A machine-learned model estimated all of the following values to approximate the stated functional; they are not calculations or measurements. Some random noise has been added.

Going by ML-HSE06, the neutral-state binding energy for the nearest-neighbour pair of substitutional La on the Be site and Ba occupying one Be site in wurtzite BeO should be 0.4 eV.
Modelling a vacancy decorated with four Sb on adjacent substitutional sites in germanium after capturing a single Al interstitial (remark: all defects neutral) with ML-HSE06, one finds that the interstitial-to-cluster binding energy is 2.59 eV.
In ML-r2SCAN, the dopant segregation energy (best interface site relative to the semiconductor interior, negative if the interface is preferred) associated with Be occupying one Si site at the interface of Si(001) with an overlayer of Zr3Ga2 (remark: an idealized interface) is -2.3 eV.
Result for AlN containing the Mo interstitial and one H atom in place of a host N atom as nearest neighbours (remark: all defects neutral), ML-HSE06 level, pair binding energy: 4.0 eV.
The ML-r2SCAN result for the segregation energy (final minus initial energy as the dopant leaves the semiconductor interior for the best interface site) of Al at an interstitial site at the amorphous ZrO1.71N0.19/SiGe3(001) interface (remark: an idealized interface; a learned potential made the glass) is -4.8 eV.
Here the dopant segregation energy (best interface site relative to the semiconductor interior, negative if the interface is preferred) for the Cu_i defect at the interface of Cd on Si(001) (remark: an idealized interface) is given by ML-r2SCAN as -1.8 eV.
The value we adopt for the ML-HSE06 neutral-pair binding energy of the W_i defect with Au occupying one Ge site as its nearest neighbour in Ge (Fd-3m) is 1.67 eV.
For the Cu(001)-on-V2C(111) (ζ-Fe2N structure) interface carrying 3.4e14 atoms/cm² of O (remark: this method has passed no lab check, and failed one on pairs that react), the work of adhesion (energy per area to part the interface into relaxed surfaces, leaving the impurity where the energy is lower) expected from ML-r2SCAN+rVV10 is 2.37 J/m².
Q: What is the ML-HSE06 pair binding energy (neutral charge states, negative if unbound) for substitutional Pt on the Si site directly beside an extra Ta atom between lattice sites in Si (Fd-3m)? A: 1.8 eV.
According to ML-r2SCAN, the interfacial segregation energy (energy at the preferred interface site, taking the semiconductor interior as zero) for substitutional Se at the ZrVSi (relaxed from COD 9008332)/SiGe(110) interface (remark: an idealized interface) equals -3.39 eV.
In ML-HSE06, the defect-pair binding energy (all species neutral, positive for attraction) associated with the nearest-neighbour pair of substitutional Te on the O site and the Bi-on-Hf substitution in HfZrO4 (Pc) is about 0.9 eV.
The ML-HSE06 pair binding energy for the nearest-neighbour configuration of substitutional H on the Si site and the Mn-on-Si substitution in SiGe, ordered as zinc blende (the real alloy is random) (remark: all defects neutral) is 0.82 eV.
The table lists the ML-r2SCAN+rVV10 film-substrate work of separation (including relaxation, with the impurity remaining on the surface where it is more stable) for the Ag(001)/Sr-ended SrHfO3(010) (orthorhombic perovskite structure) stack with 7.5 atoms/nm² of Si between the layers (remark: this method failed a lab check: a work of adhesion's change between two substrates) as 1.3 J/m².
If you need the work of separation (relaxed separated slabs minus the joined interface, per unit area, with the impurity on its preferred side) for the Rh(001)/CaTiO3(100) (orthorhombic perovskite structure) interface after the addition of 6.1 atoms of F per square nanometre (remark: not checked against measurements), ML-r2SCAN gives about 1.6 J/m².
Next is interstitial Mo held at a vacancy whose nearest neighbours include one In in silicon, where ML-HSE06 puts the neutral-interstitial binding energy at 2.1 eV.
Applied to the Be(0001)/YB2(10-11) (aluminium diboride structure) interface after the addition of 10.1 atoms/nm² of O (remark: not checked against measurements), ML-r2SCAN gives the film-substrate work of separation (including relaxation, with the impurity remaining on the surface where it is more stable) as about 1.3 J/m².
